Within ML-r²SCAN, SrZnAl2S5 [P212121, No. 19] is found to have an average lattice thermal conductivity κL at 300 K without isotope scattering (Boltzmann transport equation, r2SCAN) of 1.34 W/(m·K).
ordered MgSn0.5Ge0.5As2 [I-4, No. 82] (temp. 300 K) was studied in ML-r²SCAN+rVV10, where its lattice thermal conductivity without isotope scattering equals 13.3 W/(m·K).
Ac2ScInO6 [P21/c, No. 14] was studied in ML-r²SCAN, where its average lattice thermal conductivity κL at 300 K without isotope scattering (Boltzmann transport equation, r2SCAN) equals 3.7 W/(m·K).
Al2WO6 [P42/mnm, No. 136] was studied in ML-r²SCAN, where its average lattice thermal conductivity κL at 300 K without isotope scattering (Boltzmann transport equation, r2SCAN) equals 13.9 W/(m·K).